Machine-learning estimates, not calculations

| Crystal | Symmetry | Case | Functional | Result |
|---|---|---|---|---|
| monoclinic HfO2 | - | Ti at a Hf site beside Te at an O site | ML-estimated HSE06 | binding energy (positive if they attract) (Te_O(0) + Ti_Hf(-1) → Te_O–Ti_Hf(-1)) 0.94 eV |
| zinc-blende InP | - | C-on-P substitution in the first coordination shell of the Ga-on-P substitution | estimated HSE06 | equilibrium binding energy at the conduction band's bottom -0.3 eV |
| diamond cubic Si | Fd-3m | Fe_i defect and an extra Na atom between lattice sites on neighbouring sites | ML-HSE06 | E_B (neutral) 0.15 eV |
| h-BN | P63/mmc | 1NN complex of Be at a site normally held by B with the P_B substitutional defect | ML-estimated HSE06 | pair binding energy (Be_B(-1) + P_B(0) → Be_B–P_B(-1)) 0.57 eV |
| sphalerite-type CdTe | - | one B atom in place of a host Cd atom directly beside substitutional Si on the Te site | ML-HSE06 | binding energy (positive if they attract) (between neutral defects) 0.91 eV |
| wurtzite AlN | - | Zn-on-Al substitution as a nearest neighbour of one C atom in place of a host N atom | surrogate HSE06 | binding energy of the +3 complex 3.17 eV |
| B4 ZnO | - | N_O-Sc_Zn complex | surrogate HSE06 | pair binding energy for a Fermi level at mid-gap 0.63 eV |
| diamond | - | complex of an extra, interstitial C atom and an extra, interstitial Cu atom | ML-estimated HSE06 | neutral binding energy 3.78 eV |
| monoclinic ZrO2 | P21/c | Ba_Zr substitution next to Zn in place of one Zr atom | ML-HSE06 | binding energy of the neutral pair 1.77 eV |
| MgO | Fm-3m | nearest-neighbor pair of strontium at a magnesium site and beryllium at a magnesium site | ML-HSE06 | binding energy (positive if they attract) (Be_Mg(0) + Sr_Mg(0) → Be_Mg–Sr_Mg(0)) 0.5 eV |
| 2H-MoS2 | P63/mmc | Na-on-Mo substitution with Sn occupying one Mo site as its nearest neighbour | ML-HSE06 | equilibrium binding energy at mid-gap 0.39 eV |
| α-quartz SiO2 | - | first-neighbour pair formed by one Ga atom in place of a host Si atom and one K atom in place of a host Si atom | ML-estimated HSE06 | fixed-charge binding energy for Ga_Si(-1) + K_Si(0) → Ga_Si–K_Si(-1) 1.27 eV |
| zinc-blende ZnS | - | C_Zn-Li_i complex | ML-estimated HSE06 | charge-conserving binding energy for C_Zn(-2) + Li_i(+1) → C_Zn–Li_i(-1) 2.06 eV |
| bixbyite In2O3 | - | C on the O site paired with an extra, interstitial Li atom | ML-estimated HSE06 | complex binding energy, C_O(+2) + Li_i(+1) + 2 e⁻ → C_O–Li_i(+1) 0.1 eV |
| zinc-blende BAs | - | first-neighbour pair formed by the As vacancy and a single Cd atom replacing B | surrogate HSE06 | binding energy (attraction positive) for Cd_B(-1) + v_As(0) → Cd_B–v_As(-1) 2.59 eV |
| 4H-SiC | P63mc | one C atom in place of a host Si atom and the Ga-on-C substitution on neighbouring sites | ML-predicted HSE06 | binding energy for C_Si(0) + Ga_C(+2) → C_Si–Ga_C(+2) 2.11 eV |